{"formula": "triclinic Ca2SiTe4", "sg": "#1", "xc": "ML-r2SCAN+rVV10", "remark": "without LO-TO splitting", "ω_max(Γ) [1/cm]": 369}